Approximate values from a learned model for real and hypothetical materials (not first-principles results).

According to ML-HSE06, Sr$_{4}$Si$_{3}$Ge$_{3}$Te$_{15}$ (P6$_{3}$/m) has an estimated VBM–CBM gap of 1.30 eV.
According to ML-r²SCAN+rVV10, the (201) surface plane of Rb$_{2}$(N$_{3}$)Br (P4/mbm) has a surface energy per unit area of 0.28 J m⁻².
At the ML-r²SCAN+rVV10 level, the (011) surface of YOF2 (P-1) shows an ionization potential of 6.52 eV.
At the ML-r²SCAN level, V5W3Se14 (P63/m) shows an unscreened plasma frequency of 0.41 eV.
According to ML-HSE06 with spin–orbit coupling, the AlAs$_{0.5}$P$_{0.5}$–gallium arsenide heterointerface on In$_{0.3125}$Al$_{0.6875}$P(001) (remark: this method failed a lab check) has a conduction band offset E$_{c}$(second layer) − E$_{c}$(first layer) of 0.21 eV.
According to ML-HSE06, MgGeSb$_{2}$ (I-42d) has an ε$_{∞}$ of 12.0.
According to ML-r²SCAN+rVV10, K(110) on Pt2Si(101) (ThH2 structure) (remark: this method failed a lab check) has a work of separation of 1.45 J m⁻².
According to ML-r²SCAN, aluminum antimonide (001) with a V$_{3}$Ir overlayer has a specific interface energy γ$_{i}$ of 1.18 J m⁻².
According to ML-r²SCAN, AgAsO2 (C2) has an isotopically pure average lattice thermal conductivity at 300 K (r2SCAN, BTE) of 1.18 W/m·K.
At the ML-r²SCAN, averaged at 300 K, over all directions level, RbTbSe$_{2}$ (P6$_{3}$/mmc) shows an avg. m$_{h}$* of 0.81 m_0.
At the ML-r²SCAN level, CsRbPdF$_{6}$ (P3m1) shows an effective hole mass of 19.1 m_0.
At the ML-r²SCAN level, InAlAs$_{2}$ (110) with a Ta$_{5}$Sb$_{4}$ overlayer shows a specific interface energy γ$_{i}$ of 0.98 J m⁻².
At the ML-r²SCAN+rVV10 level, BaSrGa (I4mm) shows an estimated VBM–CBM gap of 0.00 eV.
According to ML-r²SCAN, indium arsenide (110) with a TaPt$_{2}$ overlayer has a specific interface energy γ$_{i}$ of 1.04 J m⁻².
At the ML-r²SCAN+rVV10 level, TiVRhGa (F-43m) shows an effective hole mass of 0.46 m_0.
At the ML-r²SCAN level, LaNiRhAuP (P4/nmm) shows an unscreened plasma frequency of 3.25 eV.
At the ML-RPBE level, the (110) surface plane of Zn$_{2}$NbRu$_{2}$ (I4/mmm) shows a RPBE adsorption energy of CH$_{3}$ of 0.55 eV.
According to ML-r²SCAN+rVV10, the (001) surface of S2O5 (P21/c) has a surface energy per unit area of 0.13 J m⁻².
At the ML-r²SCAN+rVV10 with HSE06 band edges level, rhombohedral barium titanate (11-20)/ruthenium diselenide (100) shows a valence band offset E$_{v}$(film) − E$_{v}$(substrate) of -1.96 eV.
According to ML-r²SCAN+rVV10, a film of zinc rhodium oxide (110) on InGaP$_{2}$ (100) [zincblende (110)] (remark: this method failed a lab check) has a work of separation of 2.55 J m⁻².
According to ML-r²SCAN+rVV10 with HSE06 band edges, N replacing Se (N$_{Se}$) in AgCd$_{2}$InSe$_{4}$ (I-42m) (remark: further charges may be stable) has an acceptor ionization energy (0/-) of 0.22 eV.
At the ML-r²SCAN level, Nd$_{10}$Mg$_{4}$V$_{5}$O$_{30}$ (P-1) shows a shear modulus of elasticity of 80 GPa.
At the ML-r²SCAN level, Nb6VNi (I4/mmm) shows an estimated VBM–CBM gap of 0.00 eV.
At the ML-r²SCAN level, melt-quenched amorphous Se$_{0.47}$Te$_{0.38}$Mg$_{0.15}$ (remark: a learned potential made the glass) shows a dielectric constant κ (static) of 21.4.
According to ML-r²SCAN+rVV10, LiMnSe$_{2}$ (I4$_{1}$/amd) has a shear modulus of elasticity of 30.4 GPa.
According to ML-r²SCAN+rVV10 with HSE06 band edges, Fm-3m Pt(111) on I-42m Cu2ZnGeS4(110) (remark: this method failed a lab check) has an n-type barrier height of 0.78 eV.
At the ML-r²SCAN level, ZrSn (Cmcm) shows an electron-phonon resistivity at 300 K of 39.4 μΩ cm.
At the ML-r²SCAN level, a-Fe$_{0.8}$Si$_{0.16}$Cu$_{0.04}$ (remark: a learned potential made the glass) shows a formation energy per atom (E$_{form}$) of -0.01 eV per atom.
According to ML-HSE06 with spin–orbit coupling, the zinc oxide–In$_{0.125}$Al$_{0.875}$N heterointerface on GaN(0001) (remark: this method failed a lab check) has a valence band offset E$_{v}$(first layer) − E$_{v}$(second layer) of 0.52 eV.
At the ML-HSE06 with spin–orbit coupling level, the cadmium telluride–Zn$_{0.25}$Cd$_{0.4375}$Mg$_{0.3125}$Te heterointerface on InP(001) (remark: this method failed a lab check) shows a conduction band offset E$_{c}$(second layer) − E$_{c}$(first layer) of 0.42 eV.
At the ML-r²SCAN+rVV10 level, I4/mmm Ba2ZrO4(001) on Fm-3m TiN(100) (remark: this method failed a lab check) shows a work of separation of 0.96 J m⁻².
According to ML-r²SCAN, Mn5Pd4Sc (P4/mmm) has an unscreened plasma frequency of 2.97 eV.